Estimated by a model fitted to DFT

crystal & space group & system & functional & remark & result \\
\hline
monoclinic HfO2 & P21/c & Si_Hf-C_i pair & surrogate HSE06 & shallow levels aren't counted & +4/+2 thermodynamic level (from VBM) 2.6 eV \\
α-quartz SiO2 & - & interstitial Cr atom directly beside the Mg_Si substitutional defect & estimated HSE06 & shallow levels aren't counted & +1/0 level, VBM-referenced 2.85 eV \\
β-Ga2O3 & C2/m & extra C atom between lattice sites immediately neighbouring P on the Ga sublattice & ML-predicted HSE06 & shallow levels aren't counted & position of the +3/+2 level above the VBM 2.2 eV \\